crystal  space group  case  theory  remark  result
MgSc2Se4  No. 227  V_Sc^0 defect, Sc-rich chemical potentials  ML-r²SCAN  -  defect formation energy 8.22 eV
ZrGa/Ge(111) interface  -  -  ML-r²SCAN  -  interfacial energy γ 0.15 J m-2
Au3Mn8  No. 65  (150)-oriented surface  ML-r²SCAN  -  work function Φ 4.06 eV
ErNbO4  No. 88  (001)-oriented surface  ML-r²SCAN  4f levels left out  valence band maximum below the vacuum level 7.69 eV
Y3Si2O8Cl  Pnma  -  ML-r²SCAN  -  αV/3 at 300 K 5.7 ppm/°C
Mg5AgGa2  No. 55  (100)-oriented surface  ML-r²SCAN  -  specific surface energy 0.78 J m-2
AgTaO3/PbSn0.75Zr0.25O3 heterostructure on a (001) KTaO3 substrate  -  -  an ML model of a dielectric-dependent hybrid with spin–orbit coupling  this method failed a lab check  conduction band lineup (PbZr0.25Sn0.75O3 measured from AgTaO3) 0.11 eV
Ba2AcZr3AsO8  No. 4  vacancy-mediated oxygen self-diffusion, ion charge: -2, path: the easiest  ML-HSE06 on a learned potential's paths  -  migration barrier 0.82 eV
ScNi2Ga on 3C-SiC(001)  -  -  ML-r2SCAN with HSE06 band edges  this method failed a lab check  n-SBH 0.42 eV
C10H8CoN6O4S2  No. 2  -  ML-r2SCAN+rVV10  -  electron effective mass m* 7.5 mₑ
Zn2In3  P4/m  -  ML-r2SCAN+rVV10  -  predicted Eg 0.00 eV
Ag5AlS4  P21  temperature: 300  ML-r2SCAN+rVV10  -  average LTC at 300 K excluding isotope scattering, from r2SCAN Boltzmann transport calculations 0.320 W m-1 K-1
Li2B36Ru  No. 1  -  ML-r²SCAN  -  compression modulus 210 GPa
melt-quenched amorphous La2O3-SiO2-Al2O3 (molar ratio 32.2:60.1:7.7)  -  -  ML-r²SCAN  a learned potential made the glass  per-atom formation energy -3.37 eV per atom
C4H7ClN2Na2O4S  No. 74  -  ML-r2SCAN+rVV10  -  compression modulus 26.8 GPa
melt-quenched amorphous S77Se16As7  -  -  ML-r2SCAN+rVV10  a learned potential made the glass  energy of formation ΔEf 0.07 eV per atom